Formula, Symmetry, Method, Electronic permittivity
CaBiZnVO6, Ama2, ML-DFT-HSE06, 3.88
Mg3(PO4)2, Cm, ML-DFT-HSE06, 2.44
SnNbZrO6, P42nm, ML-r²SCAN+U and HSE06, 4.97
Y4MgCd3Si4O18, C2/m, ML-r²SCAN+U, 3.41